This document contains no calculations or measurements, only machine-learned estimates of what each named method would give. Some random noise has been added.

Result for a substitutional Y impurity at the Ga site neighboring Zr in an interstitial position in beta-gallium oxide (C2/m), ML-HSE06 level, binding energy for neutral defects (positive if bound): 0.06 eV.
Estimated work of adhesion (energy per area to part the interface into relaxed surfaces, leaving the impurity where the energy is lower) for Re(0001) bonded to TaN-ended TaN(11-21) (ε-TaN structure) with 1/4 ML of B in between (remark: this method has passed no lab check, and failed one on pairs that react) (ML-r²SCAN+rVV10): 4.20 J/m².
Note on the In(101)/CoSi2(110) (fluorite structure) interface after the addition of a sheet density of 5.0e14 H atoms per cm² (remark: this method has passed no lab check, and failed one on pairs that react): film-substrate work of separation (including relaxation, with the impurity remaining on the surface where it is more stable) with ML-r²SCAN+rVV10 is 1.1 J/m².
For the B_{Ga}-Ti_{i} associate in gallium antimonide-I, the ML-HSE06 pairing energy (neutral defects, energy released on pairing) is 0.9 eV.
Method: ML-r2SCAN; property: relaxed work of separation (impurity left on the energetically preferred surface); structure: the W(110)/LaScO3(100) (orthorhombic perovskite structure) stack with an amount of C equivalent to 2/3 ML between the layers (remark: not checked against measurements); value: 0.86 J/m².
In this work, the impurity-modified work of separation for Ca(111) bonded to Al-ended Ti2AlC(0001) (211 MAX structure) with an amount of B equivalent to 1.43 ML in between (remark: not checked against measurements) at the ML-r2SCAN level is about 1.5 J/m².
Based on ML-HSE06, the incremental binding energy (separate cluster and interstitial minus the combined complex, all neutral) for Ti at an interstitial site added to the AlV complex in diamond-cubic Ge (Fd-3m) is estimated at 2.35 eV.
Question: For the Ni interstitial at an interface site in the ScGe/SiGe(001) stack (remark: an idealized interface), what is the energy of segregation (dopant at the optimal interface site minus dopant in the semiconductor) in ML-r2SCAN? Answer: -0.9 eV.
Note that the ML-r2SCAN relaxed adhesion energy (work per area to split the interface, minimized over which surface keeps the impurity) for a layer of Rh(001) on a substrate of La2SiO5(-101) (X1 oxyorthosilicate structure) with an amount of S equivalent to 2/3 ML sandwiched between them (remark: not checked against measurements) is 0.2 J/m².
Our ML-HSE06 estimate of the E_bind (neutral pair from neutral constituents, positive if bound) for the Hfᵢ–Hfᵢ complex in Si is 1.21 eV.
This section concerns S at a site normally held by Si at the plane of contact between Ti2Cu3 and Si(110) (remark: an idealized interface), whose dopant segregation energy in ML-r2SCAN is about -2.9 eV.
Method: ML-r2SCAN; property: interfacial segregation energy (energy at the preferred interface site, taking the semiconductor interior as zero); structure: the Zn_i defect at the buried interface of Ta-covered Si(001) (remark: an idealized interface); value: -2.38 eV.
With exchange and correlation described by ML-r²SCAN+rVV10, the work of separation after relaxation for the Au(111)/Ni2Si(210) (Co2Si structure) stack with F at an areal density of 5.6 nm^-2 between the layers (remark: this method has passed no lab check, and failed one on pairs that react) is 0.9 J/m².
Question: For the ruthenium interstitial next to an arsenic dopant on a silicon site in zinc-blende SiGe (alloy with ordered site occupancy), what is the E_bind (positive = bound) for neutral pair from neutral constituents in ML-HSE06? Answer: 0.2 eV.
Estimated relaxed work of adhesion for Ir(111) on PtCoO2(01-12) (delafossite structure) with F at 2.9 atoms per nm² where the two meet (remark: this method has passed no lab check, and failed one on pairs that react) (ML-r²SCAN+rVV10): 2.2 J/m².
